These calculated values have been blurred a little, so none is exact

Calculations on interstitial H in cubic BAs (space group F-43m) with approximate HSE06 yield a transition level above valence band (+1/0) of 1.18 eV.

With approximate r2SCAN, we obtain for the Co interstitial carrying total charge 0 in bulk hexagonal BN (unpaired electrons: 1) a migration barrier (within the (0 0 1) plane) of 0.26 eV.

Calculations on the C_Ga-H_i complex in wurtzite GaN with approximate HSE06 yield a reaction energy gain for C_Ga(+1) + H_i(+1) → C_Ga–H_i(+2) of 2.25 eV.

Calculations on Lu replacing a Hf atom paired with substitutional Si on the Hf sublattice in monoclinic HfO2 with approximate HSE06 yield a binding energy, neutral complex from neutral partners of 0.88 eV.

With approximate HSE06, we obtain for the Zn_Al-Zr_Al pair in wurtzite AlN a charge-neutral pair binding energy of 4.3 eV.

Calculations on an O interstitial beside Si substituting for Zr in monoclinic ZrO2 with approximate HSE06 yield an energy gain upon Si_Zr(0) + O_i(+1) → Si_Zr–O_i(+1) of 1.29 eV.

With approximate HSE06, we obtain for a complex of a single La atom replacing Hf and one F atom in place of a host O atom at nearest-neighbour separation in Hf0.5Zr0.5O2 in hafnia's polar orthorhombic form, with Hf and Zr in alternate (001) planes a binding energy at E_F = the conduction band's bottom of 0.58 eV.

With approximate HSE06, we obtain for B on Si's site next to Pt on Si's site in diamond cubic Si (space group Fd-3m) an energy lowering upon pairing, B_Si(-1) + Pt_Si(0) → B_Si–Pt_Si(-1) of 0.16 eV.

With approximate HSE06, we obtain for Ge on Si's site next to interstitial H in β-Si3N4 a binding energy in the neutral charge state of 0 eV.

With approximate r2SCAN, we obtain for vacancy-assisted Ta on Ti sites (with V_Ti) in TiSi2 (space group Fddd) (C54) a diffusion barrier (in all three dimensions) of 5.27 eV.

With approximate HSE06, we obtain for a complex of Ga replacing a Ti atom and Ga at a Ti site in rutile (TiO2) (remark: sensitive to the host's soft mode; Ga_Ti–Ga_Ti can rearrange into a lower defect) a stabilization energy of the pair in Ga_Ti(0) + Ga_Ti(0) → Ga_Ti–Ga_Ti(0) of 0.23 eV.

Calculations on a single Mg atom replacing Al paired with C occupying one O site at nearest-neighbour distance in α-Al2O3 with approximate HSE06 (remark: C_O–Mg_Al(-3) has rearranged away from the named sites) yield a binding energy (positive if they attract) (Fermi level at the conduction band's bottom) of -0.69 eV.